Estimated by a model fitted to DFT

{"compound": "diamond cubic Si", "system": "Sb substituting for Si beside Mo replacing a Si atom", "method": "surrogate HSE06", "remark": "shallow levels aren't counted", "transition level for +2/+1 relative to the VBM [eV]": 0.28}
{"compound": "monoclinic HfO2", "space_group": "P21/c", "system": "C on the Hf sublattice with substitutional Be on the Hf site as its nearest neighbour", "method": "ML-HSE06", "energy lowering upon pairing, Be_Hf(+1) + C_Hf(+1) → Be_Hf–C_Hf(+2) [eV]": 1.4}
{"compound": "monoclinic ZrO2", "space_group": "P21/c", "system": "La_Zr-Si_O complex", "method": "ML-HSE06", "remark": "shallow levels aren't counted", "thermodynamic charge transition level (-1/-2) from the valence band [eV]": 3.69}
{"compound": "wurtzite AlN", "system": "As_N-Te_N complex", "method": "ML-estimated HSE06", "binding energy of the +3 complex [eV]": 0.15}
{"compound": "β-Ga2O3", "system": "first-neighbour pair formed by one Ti atom in place of a host Ga atom and the Mo-on-Ga substitution", "method": "ML-predicted HSE06", "remark": "shallow levels aren't counted", "position of the +3/+2 level above the VBM [eV]": 1.69}
{"compound": "HfZrO4", "space_group": "Pc", "system": "Al on Hf's site next to Lu on Hf's site, an ordered alloy", "method": "ML-predicted HSE06", "pair binding energy (Al_Hf(-1) + Lu_Hf(-1) → Al_Hf–Lu_Hf(-2)) [eV]": -0.05}
{"compound": "bixbyite In2O3", "system": "nearest-neighbour pair of interstitial N and the F interstitial", "method": "ML-HSE06", "remark": "shallow levels aren't counted", "(0/-1) level measured from the valence band maximum [eV]": 2.5}
{"compound": "rutile GeO2", "space_group": "P42/mnm", "system": "Nb_Ge-S_O complex", "method": "estimated HSE06", "neutral binding energy [eV]": -0.14}
{"compound": "cubic Sc2O3", "system": "Cu substituting for Sc paired with an O interstitial", "method": "ML-estimated HSE06", "neutral complex dissociation energy [eV]": 0.96}
{"compound": "CuAu-I ordered InGaAs2", "space_group": "P-4m2", "system": "substitutional Si on the In site and the Mg_Ga substitutional defect on neighbouring sites, an ordered alloy", "method": "ML-predicted HSE06", "binding energy with the Fermi level at mid-gap [eV]": 0.37}
{"compound": "zinc-blende ZnTe", "system": "As at a site normally held by Zn with Sc occupying one Zn site as its nearest neighbour", "method": "ML-estimated HSE06", "remark": "shallow levels aren't counted", "transition level below conduction band (+2/+1) [eV]": 1.46}
{"compound": "3C-SiC", "space_group": "F-43m", "system": "Li interstitial defect complexed with a vanadium atom occupying a Si lattice site", "method": "surrogate HSE", "pair binding energy for E_F = E_v + E_g/2 (> 0 is attractive) [eV]": 0.38}